Formula; Symmetry; System; Theory; Remark; Result
Mn3VGa2; No. 123; -; ML-r2SCAN meta-GGA; -; estimated band gap 0.0 eV
Cd3Pt on amorphous Al2O3 with 2 O/nm² between them; -; -; ML-r2SCAN meta-GGA; a learned potential made the glass; unrelaxed work of separation 2.0 J/m²
Bi2Ge2S5; No. 164; -; ML-r2SCAN+rVV10; -; formation energy -0.3 eV/atom
MgSe2O5; No. 60; Pd_i; ML-r2SCAN with HSE06 band edges; further charges may be stable; transition level above valence band (+1/0) 2.1 eV